Surrogate-model predictions

| Formula | Case | Theory | Complex binding energy for total charge +3 [eV] |
|---|---|---|---|
| baddeleyite-type HfO2 | Si occupying one O site and F on the O sublattice on neighbouring sites | surrogate HSE06 | -0.07 |